# Surrogate-model predictions for known or invented materials (not calculations)

When the (110) surface of CaGa4O7 in C2/c is calculated with ML-r²SCAN, the tensile surface stress averaged over directions is 0.0 N/m.
When Sc2TiGaSi in C2/m, #12 is calculated with ML-r²SCAN, the bulk over shear modulus is 1.5.
We ran ML-r2SCAN+rVV10 on Ba2AuTe3 in Cmcm, #63 and found that its sunlight absorbed by an opaque piece is 73 %.
We ran ML-r²SCAN on Y2HfAu in Pmmm, #47 and found that its interband ε2 (1.5 eV) is 22.